compound, space group, functional, result
K2TlBiF6, Fm-3m, ML-r2SCAN with spin–orbit coupling, spin-splitting coefficient α_CB 0.0000 eV Å
In3FeCo2Cu6, R-3, ML-r²SCAN, density of states at the Fermi energy 0.389 per eV per atom
HfNi5 (110), F-43m, ML-r²SCAN, direction-averaged surface stress (tensile positive) 1.86 N/m
Mg3Ru5P4, Pm, ML-r²SCAN, electronic DOS g(E_F) 0.447 per eV per atom
RbCdBi, P-6m2, ML-r2SCAN+rVV10, interband ε_2 at 5 eV 5.08
YNi2(100) on HfPdSn(110), -, ML-r2SCAN+rVV10, interface dipole -0.63 eV
CaBi2VO8, Cmmm, ML-r²SCAN, energy of the lowest plasmon mode 1.6 eV
RbCaBiI6, P-1, ML-r2SCAN shifted to the HSE06 gap with spin–orbit coupling, Abbe's number 5.84